Rough figures, taken from calculations and perturbed at random.

In approximate r2SCAN meta-GGA, the metastable trap level Et − Ev (-/2-) associated with Ca on Zr's site next to Si on Zr's site in monoclinic ZrO2 (P21/c) is about 0.73 eV.
The approximate r2SCAN meta-GGA functional places the metastable trap level Et − Ev (0/-) for Y on Hf's site next to interstitial H in HfZrO4 (Pc, an ordered alloy) at about 4.5 eV.
Evaluating the metastable trap level Et − Ev (0/-) for F on O's site next to Sr on Hf's site in HfZrO4 (Pc, an ordered alloy) with approximate r2SCAN meta-GGA gives about 0.14 eV.
The table lists the approximate HSE06 hybrid DFT metastable trap level Et − Ev (-/2-) for F on O's site next to F on O's site in alpha-Al2O3 (R-3c) as about 7.3 eV.
Approximate r2SCAN meta-GGA puts the metastable trap level Et − Ev (0/-) for a vacancy of Mg next to a vacancy of Mg in MgO (Fm-3m) (remark: v_Mg–v_Mg(0) can rearrange into a lower defect; the host may rearrange around v_Mg–v_Mg(0)) at about 0.03 eV.
The short answer is that the approximate r2SCAN meta-GGA metastable trap level Et − Ev (-/2-) for the Mg_Si–P_Si pair in β-Si3N4 is about 4.83 eV.
The metastable trap level Et − Ev (2-/3-) that approximate HSE06 hybrid DFT assigns to the B_Be–Li_Be pair in bromellite (BeO) is 9.5 eV.
With exchange and correlation described by approximate HSE06 hybrid DFT, the metastable trap level Et − Ev (0/-) for N on O's site next to a vacancy of Al in theta-Al2O3 (C2/m) (remark: N_O–v_Al can rearrange into a lower defect) is about 2.83 eV.
Evaluating the metastable trap level Et − Ev (+/0) for a H_i center in alpha-quartz GeO2 (P3121) with approximate r2SCAN meta-GGA gives about 3.76 eV.
Note on Al on Zn's site next to Al on Zn's site in zinc-blende ZnS (F-43m): metastable trap level Et − Ev (2+/+) with approximate r2SCAN meta-GGA is about 2.8 eV.
Within approximate r2SCAN meta-GGA, the metastable trap level Et − Ev (3+/2+) for Hf on La's site next to N on O's site in hexagonal La2O3 (P-3m1) comes to about 1.48 eV.
The metastable trap level Et − Ev (+/0) obtained with approximate HSE06 hybrid DFT for the N_C–Si_C pair in 4H-SiC is about 3.4 eV.
The metastable trap level Et − Ev (0/-) for the N_O–N_O pair in monoclinic InGaZnO4 (P2/m, ordered alloy phase), according to approximate HSE06 hybrid DFT, is 1.6 eV.
